ML-r2SCAN+rVV10 gives (SnO₂)₀.₅(Ga₂O₃)₀.₂₅(ZrO₂)₀.₂₅ glass (remark: a learned potential made the glass) an energy of formation from the elements of -2.2 eV per atom. ML-r²SCAN gives Mg and Zn on each other's sites in Sr8Mg4Zn4TeSe7O8 (P-1) (charge: 0) an antisite pair formation energy (nearby sites) of 0.4 eV. ML-HSE06 + spin-orbit coupling predicts that the Al₀.₅₆₂₅Ga₀.₄₃₇₅P/InAs heterojunction grown on GaP(110) (remark: this method failed a lab check) has a valence-band edge of the first layer above that of the second layer of -1.4 eV. ML-HSE gives Ni vacancy in NiAsPS (R3m) (remark: further charges may be stable) an E(−/0) - E_VBM of 0.3 eV. ML-r2SCAN+rVV10 gives monolayer PbI2 on ZrSiS an unrelaxed work of separation W_sep of 0.2 J m⁻². ML-r²SCAN gives Li2SrNb2O7 (I4/mmm) an ion-clamped dielectric constant of 4.7. ML-r2SCAN on a learned potential's paths predicts that Sr vacancy diffusion in Ba₂SrWN₄ (Fddd) (ion charge: 2, path: the easiest) has a migration barrier of 2.2 eV. ML-r²SCAN predicts that Cu₅Ni₃₅B₁₂Ru₆ (I4cm) has a rigidity modulus of 103 GPa. ML-HSE predicts that K₂TiTeO₆ (R3) has a predicted electronic band gap of 4.2 eV. ML-r²SCAN gives the (10-10) surface of Sr7Au3 (P63mc) a work function φ of 2.5 eV. ML-r²SCAN gives MoRhPd₂ (P4mm) (remark: without LO-TO splitting) a maximum zone-center phonon frequency (no LO-TO splitting) of 226 cm^-1. ML-r²SCAN gives Al13Cd6Ag5Se16S12 (I-42m) an incompressibility of 53 GPa. ML-r2SCAN with HSE06 band edges gives a Pd_Ge center in Cu₂HgGeS₄ (I4̄2m) (in the growth regime where the defect forms most readily) (remark: further charges may be stable) a defect formation enthalpy with the Fermi energy at midgap of 2.0 eV. ML-HSE06 + spin-orbit coupling predicts that the GaAs₀.₆₂₅P₀.₃₇₅/Al₀.₂₅Ga₀.₇₅P heterojunction grown on GaAs₀.₇₅Sb₀.₂₅(110) (remark: this method failed a lab check) has a conduction-band edge of the second layer above that of the first layer of 0.1 eV. ML-HSE predicts that Ho₂Zn₂Te₂Se₃ (P1̄) (remark: 4f levels left out) has a predicted electronic band gap of 2.0 eV. ML-r²SCAN gives K₃Al₂TaO₉ (P4/mmm) a rigidity modulus of 93 GPa. ML-r2SCAN+rVV10 gives a LaAsTe(001) (Pnma)/YSb(100) (Fm3̄m) junction (remark: this method failed a lab check) a work of separation per unit area of 0.8 J m⁻². ML-r²SCAN gives BaCaNiO₃ (Imm2) a CBM effective mass of 1.1 m0. ML-r²SCAN predicts that NiCo2Se4 (Fd-3m) has a heat of formation of -0.4 eV per atom. ML-r²SCAN gives Ga at infinite dilution in fcc copper a dissolution energy from the elemental solute of -0.4 eV. ML-HSE predicts that a S_Ca center in CaYCuS₃ (P2₁/m) (remark: further charges may be stable) has an E(−/0) - E_VBM of 0.7 eV. ML-r2SCAN+rVV10 gives In₂₈Ge₂₁Te₅₁ glass (at.%) (remark: a learned potential made the glass) an energy of formation from the elements of -0.1 eV per atom. ML-r²SCAN gives V₆MnRu (P4₂/mnm) a predicted electronic band gap of 0.0 eV. ML-r2SCAN+rVV10 gives Si₅₈H₄₂ glass (ρ = 2.053 g/cm³) (remark: a learned potential made the glass) an elastic modulus of 72 GPa. ML-r²SCAN gives (WO₃)₀.₅₈(HfO₂)₀.₄₂ glass (remark: a learned potential made the glass) a static dielectric constant ε0 of 12. ML-r2SCAN+rVV10 with HSE06 band edges gives Cu(100) (Fm3̄m) on a CrSi₂(101̄0) (P6₂22) substrate (remark: this method failed a lab check) an electron injection barrier of 1.1 eV. ML-r2SCAN and r2SCAN+rVV10 predicts that CaZnSe₂ (Pnma) has a static dielectric constant κ of 15. ML-r²SCAN gives the (011) surface of Dy3ThS2 (Immm) a surface formation energy of 1.1 J m⁻². ML-r2SCAN+rVV10 gives Am₂Pb₅I₈Br₆ (P3̄m1) a hole effective mass of 16 m0. ML-BEEF-vdW, on RPBE's structures gives Li₃N₂(101̄) surface (C2/c) a H adsorption energy (BEEF-vdW) of -0.2 eV. ML-r2SCAN+rVV10 gives Ba₆Te₃SeS₂ (C2/m) a rigidity modulus of 22 GPa. ML-r2SCAN+rVV10 with HSE06 band edges gives RuAl(110) on La2SiO5(100) (X1 oxyorthosilicate structure) an electron injection barrier of 2.6 eV.